Machine-learning estimates for possibly hypothetical materials.

ML-r2SCAN meta-GGA run on TiW3C2 [Pc] finished: density = 14.2 g/cc
ML-r2SCAN meta-GGA run on Ba2Pd6GaP [R-3m] finished: density = 7.84 g/cc
ML-r2SCAN meta-GGA run on Sr12Cu5In [Immm] finished: density = 3.79 g/cc
ML-r2SCAN+rVV10 run on Sc17H17Bi3O4 [P1] finished: density = 4.82 g/cc